Surrogate-model predictions

crystal & functional & remark & ideal work of separation [J/m²] \\
\hline
tetragonal Sr2ZnN2(001) on monoclinic ZrO2(111) & ML-estimated r2SCAN+rVV10 & - & 0.82 \\
monoclinic Cu2GeS3(010) on orthorhombic Ba2ZnSb2(010) & ML-estimated r2SCAN+rVV10 & - & 0.8 \\
cubic YSb(100) on tetragonal BPO4(100) & ML-estimated r2SCAN+rVV10 & this method failed a lab check: work of separation & 0.52 \\
HfO2(110) (Pca21) on cubic Ho2O3(110) & ML-estimated r2SCAN+rVV10 & - & 3.2 \\
tetragonal NbGa3(101) on orthorhombic W2C(010) & ML-estimated r2SCAN+rVV10 & - & 4.17 \\
Pbcn W2C(111) on P4/mmm NbIr(100) & ML-estimated r2SCAN+rVV10 & - & 5.2 \\
tetragonal Hf3Ge(100) on hexagonal AlTi4N3(0001) & ML-estimated r2SCAN+rVV10 & - & 3.75 \\
cubic CoSi2(110) on rhombohedral BiAlO3(11-20) & ML-estimated r2SCAN+rVV10 & this method failed a lab check: work of separation & 2.38 \\